Output of a DFT surrogate for materials that may not exist (not calculations).

[ML-HSE06+SOC] MgSe–In0.25Al0.75As0.8125Sb0.1875 heterointerface, strained to GaAs0.5P0.5 (110) (remark: this method failed a lab check): hole barrier from the first layer into the second = -2.00 eV
[ML-HSE06+SOC] In0.1875Al0.6875Ga0.125P–AlAs1−xPx (x = 0.625) heterointerface, strained to GaP (001) (remark: this method failed a lab check): hole barrier from the first layer into the second = -0.05 eV
[ML-HSE06+SOC] Si1−xGex (x = 0.375)–Si1−xGex (x = 0.8125) heterointerface, strained to Ge (001) (remark: this method failed a lab check): hole barrier from the first layer into the second = -0.23 eV
[ML-HSE06+SOC] Zn0.0625Cd0.9375Te/Hg0.3125Mg0.6875Te on CdTe(001) (remark: this method failed a lab check): hole barrier from the first layer into the second = 0.25 eV
[ML-HSE06+SOC] Si0.9375Sn0.0625/Sn on Si(001) (remark: this method failed a lab check): hole barrier from the first layer into the second = -0.88 eV
[ML-HSE06+SOC] In0.4375Ga0.5625As/GaAs0.75P0.25 on GaSb(001) (remark: this method failed a lab check): hole barrier from the first layer into the second = -0.11 eV
[ML-HSE06+SOC] GaP/Si0.8125Ge0.1875 on GaAs(001) (remark: this method failed a lab check): hole barrier from the first layer into the second = -0.26 eV
[ML-HSE06+SOC] AlxGa1−xN (x = 0.25)–In0.25Al0.5625Ga0.1875N heterointerface, strained to Al0.1875Ga0.8125N (10−10) (remark: this method failed a lab check): hole barrier from the first layer into the second = -0.07 eV
[ML-HSE06+SOC] In0.3125Ga0.6875As0.1875Sb0.8125–In0.8125Ga0.1875As0.625Sb0.375 heterointerface, strained to In0.875Ga0.125As (001) (remark: this method failed a lab check): hole barrier from the first layer into the second = 0.23 eV
[ML-HSE06+SOC] In0.0625Ga0.9375As/In0.0625Al0.9375As0.125P0.875 on AlAs(110) (remark: this method failed a lab check): hole barrier from the first layer into the second = 0.85 eV
[ML-HSE06+SOC] In0.625Al0.1875Ga0.1875As/CdS on Al0.4375Ga0.5625As(001) (remark: this method failed a lab check): hole barrier from the first layer into the second = 1.44 eV
[ML-HSE06+SOC] GaAs–InxGa1−xP (x = 0.9375) heterointerface, strained to GaAs (110) (remark: this method failed a lab check): hole barrier from the first layer into the second = 0.24 eV
[ML-HSE06+SOC] In0.5Al0.3125Ga0.1875As–In0.4375Al0.5625As0.75P0.25 heterointerface, strained to InP (110) (remark: this method failed a lab check): hole barrier from the first layer into the second = 0.17 eV
[ML-HSE06+SOC] AlP–InxGa1−xP (x = 0.8125) heterointerface, strained to InP (001) (remark: this method failed a lab check): hole barrier from the first layer into the second = -0.20 eV
[ML-HSE06+SOC] Si1−xGex (x = 0.96875)–AlAs1−xPx (x = 0.625) heterointerface, strained to Si0.15625Ge0.84375 (001) (remark: this method failed a lab check): hole barrier from the first layer into the second = 1.40 eV
[ML-HSE06+SOC] AlAs/In0.125Al0.875Sb on In0.125Al0.875Sb(001) (remark: this method failed a lab check): hole barrier from the first layer into the second = -0.33 eV